Surrogate-model predictions

crystal & method & remark & result \\
\hline
cubic PtAl(100) grown on hexagonal Ru$_7$B$_3$(10$\bar{1}$0) & ML-r²SCAN+rVV10 & - & interface separation energy 3.43 J/m2 \\
Be(0001)/PtCoO$_2$(11$\bar{2}$0) interface & ML-r²SCAN+rVV10 & this method has passed no lab check, and failed one on pairs that react & work of interfacial separation per unit area 3.11 J/m2 \\